Estimates, from a fitted model

# ML-estimated Debye temperature [kelvin]; ML-estimated linear thermal expansion coefficient [10⁻⁶/K]; ML-estimated thermal conductivity [W m⁻¹ K⁻¹]
Sr2ReGaO6: 433, 9.5, 3.19
Tm3Ga5O12: 525, 7.9, 7.0
KSn4: 165, 20.2, 16.5
Sr2DyCu4O8 [Cmmm]: 370, 13.1, 4.33
OsPd3Se3O14: 205, 18.2, 3.40
YAu4Cd2: 181, 17.0, 25.1
HfFe0.95Ru0.05P: 386, 9.8, 5.4
F2: 157, 44.1, 2.33
Sr6Ta3Ru7O21: 394, 8.7, 2.22
LuCo6Ge6 [P6/mmm]: 459, 10.9, 16.2
EuZn2 [Imma]: 198, 20.7, 15.3
Ba0.42Ni4Ge3.9As8.1: 308, 11.6, 10.6
SrBe2As2: 393, 11.3, 8.7
Mn2SnRu [I-4m2]: 309, 13.3, 7.9
Bi1.1Pb0.9Pd [I4/mmm]: 148, 18.3, 14.6
Ba2HfSe6: 193, 15.0, 0.83
Si2Sn3O7: 335, 12.0, 4.03
PrSrNiO4: 402, 11.7, 3.10
CaPd: 234, 19.7, 123
BiBr0.15I2.85: 107, 28.4, 0.383
CoBi2: 199, 15.1, 1.82
RhPb0.8In0.2 [P6/mmm]: 246, 11.2, 21.2
Ge0.25Sr0.75I2: 129, 29.3, 0.396
AlNi2B: 503, 12.1, 36.9
CeV6Ge6: 470, 10.6, 3.61
YMgPd [P-62m]: 227, 15.7, 14.6
Hf3Mn0.35Ga0.65: 232, 9.0, 7.6
NiSn4: 232, 16.9, 30.2
C0.7Ni0.3: 640, 8.1, 34.1
Cd3AuH3O3F3 [P63/m]: 238, 17.0, 1.40
LaNi2P1.26Ge0.74: 380, 14.6, 14.6
Zr3Sb2: 257, 10.7, 3.81